Surrogate-model predictions

ML-estimated HSE06 run on monoclinic HfO₂ (P2₁/c), Cu–Zr complex (Cu_Hf–Zr_Hf) (remark: shallow levels aren't counted) finished: (-2/-3) level relative to the valence band maximum = 3.11 eV
surrogate HSE06 run on C (Fd-3m), O migration by the interstitial mechanism, diamond-cubic, charge 0 finished: migration barrier = 3.54 eV
ML-estimated HSE06 run on rhombohedral LaAlO3 (R-3c), Ga on O's site next to Zn on Al's site (remark: shallow levels aren't counted) finished: (-2/-3) level relative to the valence band maximum = 4.63 eV
ML-HSE06 run on 4H-SiC, Ag–Mg complex (Ag_Si–Mg_Si) finished: binding energy Eb (> 0 is attractive) for Fermi level at the valence band maximum = 0.13 eV
estimated HSE06 run on diamond cubic Si (Fd3̄m), Pd–Sn complex (Pd_Si–Sn_Si) (remark: shallow levels aren't counted) finished: (+1/0) level relative to the valence band maximum = 0.36 eV
ML-HSE06 run on zircon (ZrSiO₄), Cl–F complex (Cl_O–F_O) (remark: shallow levels aren't counted) finished: (+2/0) level's depth below the conduction band minimum = 1.57 eV
estimated HSE06 run on wurtzite GaN (P6₃mc), As–Hf complex (As_Ga–Hf_Ga) finished: binding energy Eb (> 0 is attractive) for neutral defects = 0.45 eV
estimated HSE06 run on alpha-Al₂O₃, N–Sn complex (N_O–Sn_Al) finished: binding energy Eb (> 0 is attractive) for (N_O–Sn_Al)⁺¹ formed from N_O⁰ + Sn_Al⁺¹ = 0.31 eV
ML-HSE06 run on zincblende GaP (F4̄3m), Moᵢ diffusion, neutral charge state finished: migration barrier = 1.21 eV
surrogate HSE06 run on zincblende ZnTe, P–W complex (P_Te–W_Zn) finished: binding energy Eb (> 0 is attractive) for Fermi level at the valence band maximum = 1 eV
ML-predicted HSE06 run on ZrO2 (P21/c), Fe migration by the interstitial mechanism, monoclinic, charge +2 finished: migration barrier = 3.18 eV
ML-predicted HSE06 run on alpha-quartz SiO2 (P3221), S on O's site next to interstitial F finished: binding energy Eb (> 0 is attractive) for (S_O–Fᵢ)⁰ formed from S_O⁰ + Fᵢ⁰ = 1.96 eV